Learned estimates of DFT results (not calculations):

compound, symmetry, case, functional, remark, result
SrFe2O4, Pna21, interstitial O, ML-hybrid DFT (HSE06), further charges may be stable, transition level above valence band (+1/0) 0.79 eV
NbW2, P-3m1, -, ML-DFT (r2SCAN), -, bulk modulus 271 GPa
Rb5Nb2Zn12Sb9O40, P212121, -, ML-GW (G₀W₀@r2SCAN), -, predicted band gap 1.58 eV
LiCuGa2S4, I-4, "P on S's site, in the growth that favours it most", ML-r2SCAN with HSE06 band edges, further charges may be stable, formation energy with Fermi level in mid gap 0.91 eV
BaPt(PO4)2, C2/c, -, ML-hybrid DFT (HSE06), -, electronic permittivity 3.31
K3Y(PO4)2, C2/m, -, ML-DFT (r2SCAN), -, bulk modulus 63 GPa
Bi2OSe2, P4/nmm, germanium substitutional on bismuth, "an ML model of the study of a defect (r2SCAN+rVV10, against HSE06's band edges, with one trapped carrier's self-interaction removed)", further charges may be stable, "defect's formation energy in mid-gap, under the growth that favours it 1.44 eV"
RuNpO4, P1, -, ML-r2SCAN+U, -, plasma frequency 0.36 eV
YCu5(0001) on ErMg(100), -, -, ML-r2SCAN+rVV10, this method failed a lab check, work of separation 2.95 J/m²
Na(110) on Cu3Al(100), -, -, ML-r2SCAN+rVV10, this method failed a lab check, work of separation 1.31 J/m²
Ac3S4, I-43d, -, ML-DFT (r2SCAN), -, plasma frequency 2.22 eV
(001) Li6Pb2O7 surface, P-1, -, ML-DFT (r2SCAN), -, ionization energy 5.66 eV
AgBeVF6, P21, -, ML-r2SCAN+U, -, mean electron mass 38 m_e
junction between BaTiO3 and CaZr0.75Hf0.25O3 on NaNbO3(001), -, -, an ML model of a dielectric-dependent hybrid + SOC, this method failed a lab check, hole barrier from the first layer into the second 0.72 eV
amorphous Al95Fe5 oxide, -, -, ML-r2SCAN with HSE06's shift, a learned potential made the glass; this method failed a lab check, predicted Tauc gap 4.65 eV
a-Se0.48As0.4Ge0.12, -, -, ML-r2SCAN+D3, a learned potential made the glass, predicted gap without tail states 1.61 eV